Ti [Im3̄m, cubic], isolated Na solute atom by ML-r2SCAN meta-GGA => heat of solution from its element 1.9 eV
PbLuCuS₃ [Cmcm, orthorhombic], (151) facet, from the bulk band edges by ML-HSE06 hybrid DFT => ionization energy 5.3 eV
BaZrSiO₅ [C2/c, monoclinic] by ML-r2SCAN meta-GGA => mean electron effective mass 1.2 m_e
Ga₂O₃ [Pbcn, orthorhombic], H interstitial defect by ML-HSE06 hybrid DFT (remark: further charges may be stable) => transition level above valence band (+1/0) 4.4 eV
Ru₃IrAg₂ [C2/m, monoclinic] by ML-r2SCAN meta-GGA => shear modulus 87 GPa
Ba₄Rh₂CuZn [P6̄m2, hexagonal], (0001) facet by ML-r2SCAN+rVV10 => work function 2.6 eV
PdSn4 [Ccce] by ML-r2SCAN meta-GGA => mean linear thermal expansion at 300 K 17 ppm/K
MgWO₄ (1̄11) (wolframite structure) covered by Zr (0001) by ML-r2SCAN+rVV10 with HSE06 band edges => electron barrier 0.7 eV
non-crystalline indium-antimony-selenium-sulfur (16 at.% In, 25 at.% Sb, 28 at.% Se and 31 at.% S) by ML-r2SCAN+rVV10 (remark: a learned potential made the glass) => formation energy -0.3 eV/atom
amorphous Ta48Bi32Al11Zn9 oxide by ML-r2SCAN meta-GGA (remark: a learned potential made the glass) => static dielectric constant 21
Cmce Ga (001)/I4̄ BPO₄ (100) interface by ML-r2SCAN+rVV10 with HSE06 band edges (remark: this method failed a lab check) => electron barrier 1.8 eV
MgSe0.75Te0.25/In0.4375Ga0.5625As0.75Sb0.25 on InAs0.8125Sb0.1875(001) by ML-HSE06+SOC (remark: this method failed a lab check) => electron barrier from the first layer into the second -1.2 eV
amorphous Ge18Sb7Te75 by ML-r2SCAN+rVV10 (remark: a learned potential made the glass) => formation energy 0.1 eV/atom
Cd₃Sn₂Te₆ [R3̄c, rhombohedral], (0001) facet by ML-r2SCAN meta-GGA => surface energy 0.1 J/m2
non-crystalline Si₃₀.₁Mg₄.₉O₆₅ by ML-r2SCAN meta-GGA (remark: a learned potential made the glass) => formation energy -2.9 eV/atom
CdZrF6 [Cmme], Zr on Cd's site by ML-r2SCAN with HSE06 band edges (remark: further charges may be stable) => transition level above valence band (+1/0) 6.8 eV
I4/mmm TiAl3(112) on P4/nmm BiOF(001) by ML-r2SCAN+rVV10 (remark: this method failed a lab check) => work of separation 0.9 J/m²
BaSnF₆ [Fm3̄m, cubic] by ML-r2SCAN+rVV10 => bulk modulus 46 GPa
BaAgPb [Im3̄, cubic] by ML-r2SCAN meta-GGA => formation energy -0.5 eV/atom
SrMgAsF [P4/nmm, tetragonal], substitutional O impurity at the As site by ML-HSE06 hybrid DFT (remark: further charges may be stable) => transition level above valence band (+1/0) 2.1 eV
Ta₂Zn₆Ga₆Ir₉W [P4̄2m, tetragonal] by ML-DFT (PBEsol) => shear modulus 81 GPa
K₀.₅Ag₀.₅TaO₃–BaTiO₃ heterointerface, pseudomorphic on KTaO₃(001) by an ML model of a dielectric-dependent hybrid+SOC (remark: this method failed a lab check) => hole barrier from the first layer into the second -0.1 eV
non-crystalline La₂₄.₂Al₈.₅Si₃.₈Ta₁.₉O₆₁.₅ by an ML model of a learned potential => density 5.4 g/cm³
YTi₂O₅ [C2/c, monoclinic], (111̄) facet by ML-r2SCAN+U+rVV10 => ionization energy 4.1 eV